Machine-learned estimates follow: all values approximate what the named method would give, and none is a calculation or measurement. Some random noise has been added.

Question: For an interface between Os (hcp) and Si(110) containing interstitial F (remark: an idealized interface), what is the dopant segregation energy in surrogate r2SCAN? Answer: -2.0 eV.
Density functional theory with surrogate HSE06 puts the binding energy (neutral pair relative to its separate neutral parts, positive if bound) for a pair of adjacent defects in anatase TiO2 comprising a single Hf atom replacing Ti and the Al_i defect at about 0.9 eV.
The surrogate HSE06 value of the binding energy (cost of moving the two defects far apart, all species neutral) for a complex of a single Si atom replacing Ge and Mg on a host lattice site at nearest-neighbour separation in Ge is about 0.5 eV.
Our surrogate r2SCAN+rVV10 estimate of the film-substrate work of separation (including relaxation, with the impurity remaining on the surface where it is more stable) for a film of Pt(001) on IrO2(100) (rutile structure) with 5.9e14 atoms/cm² of F at the interface (remark: this method has passed no lab check, and failed one on pairs that react) is 1.91 J/m2.
The bulk-to-interface segregation energy that surrogate r2SCAN assigns to one F atom in an interstitial position at the plane of contact between La and Si(110) (remark: an idealized interface) is about -3.30 eV.
In this work, the pairwise binding energy for the nearest-neighbour pair of an extra Ni atom between lattice sites and the Cl interstitial in α-Al2O3 (remark: all defects neutral) at the surrogate HSE06 level is 5.1 eV.
What does surrogate r2SCAN give for the segregation energy (best interface site versus semiconductor bulk, negative values favour pile-up) of the Hf_i defect at the buried interface of ScNi2Ga-covered Si(111) (remark: an idealized interface)? -2.2 eV.
Density functional theory with surrogate HSE06 puts the complex binding energy (sum of the two neutral formation energies minus that of the neutral pair) for the first-neighbour pair formed by Mn occupying one Zn site and an extra Li atom between lattice sites in zinc-blende ZnS at 1.0 eV.
If you need the association energy (energy released on pairing, with all species neutral) for a single Zn atom replacing Ge and Br on the Ge sublattice side by side in germanium, surrogate HSE06 gives 1.4 eV.
For wurtzite GaN containing a single Mo interstitial and the F_i defect as nearest neighbours, the binding energy (drop in energy from two distant neutral defects to one neutral pair) expected from surrogate HSE06 is 3.95 eV.
[surrogate HSE06] The pair binding energy (neutral charge states, negative if unbound) for a complex of Pt occupying one Zn site and the Ta_Ga substitutional defect at nearest-neighbour separation in InGaZnO4 (P2/m) is 0.8 eV.
The surrogate r2SCAN result for the segregation energy per atom (most stable interface position minus a position inside the semiconductor) of one Cr atom in an interstitial position at the interface of Ge(001) with an overlayer of Pb (remark: an idealized interface) is -1.4 eV.
The surrogate r2SCAN interfacial segregation energy for a single Li interstitial at the interface between Mo (bcc) and Si(111) (remark: an idealized interface) is -0.1 eV.
In this work, the minimum segregation energy (interface minus semiconductor interior, at the most favourable site) for substitutional C on the Ge site at the interface between GdSi2 (ThSi2 type) and Ge(111) (remark: an idealized interface) at the surrogate r2SCAN level is -0.5 eV.
The surrogate r2SCAN functional places the relaxed work of adhesion for a layer of Ru(0001) on a substrate of β-YF3-type YF3(001) with 6.9e14 atoms/cm² of S sandwiched between them (remark: not checked against measurements) at 0.01 J/m2.
